Properties predicted by machine learning for known or invented materials (not calculations)

Sc₂Cr₃B₄ (P2₁/c) | ML-r2SCAN | AU: 0.154
Sc2BiO (P4/nmm) | ML-r2SCAN | AU: 2.10
Co₂HfMgO₆ (R3) | ML-r²SCAN+U | AU: 0.201
TaW₂Sb₂ (Immm) | ML-r2SCAN | AU: 3.2